Surrogate-model predictions

crystal	method	remark	work of separation [J/m²]
film of BaAg5(10-10) (P6/mmm) on ZrSiO4(110) (I41/amd)	ML-estimated r2SCAN+rVV10	this method failed a lab check: work of separation	0.86